Surrogate-model predictions for known or invented materials (not first-principles results)

We ran ML-r²SCAN on a dilute Nb solute in Mo [Im-3m] and found that its heat of solution ΔH_sol from the pure element is -0.48 eV.
When YTaMg₂ [I4/mmm] is calculated with ML-r2SCAN, from the Fermi surface, the mean plasma frequency is 3.57 eV.